Estimates from a network trained on simulations:

MgNiCu₄Zn₂ [P4/mmm] by ML-r2SCAN -> localised surface plasmon Q factor (−ε_1/ε_2) for 633 nm light 0.95
Y₄Ag₉Al₁₃ [P-6m2] by ML-r2SCAN -> localised surface plasmon Q factor (−ε_1/ε_2) for 633 nm light 0.08
YbSbAu [Cmcm] by ML-r2SCAN+rVV10 -> localised surface plasmon Q factor (−ε_1/ε_2) for 633 nm light 0.00
Y₃Ti₄Si₄ [Immm] by ML-r2SCAN -> localised surface plasmon Q factor (−ε_1/ε_2) for 633 nm light 0.00